Estimates for ideal, clean interfaces

Calculations on ScGe2 (021)/ZrRh3 (110) with ML-estimated r2SCAN+rVV10 yield an interfacial work of separation of 4.11 J/m2.
Calculations on CaPdF6 (01-12)/trigonal Si3N4 (10-10) with ML-estimated r2SCAN+rVV10 yield an interfacial work of separation of 2.14 J/m2.
With ML-estimated r2SCAN+rVV10, we obtain for InTe (111)/MgBr2 (0001) (remark: this method failed a lab check: work of separation) an interfacial work of separation of 0.2 J/m2.
Calculations on the Zr (0001)–baddeleyite-type ZrO2 (−111) interface with ML-estimated r2SCAN+rVV10 (remark: this method failed a lab check: a work of adhesion's change between two substrates) yield an interfacial work of separation of 2.38 J/m2.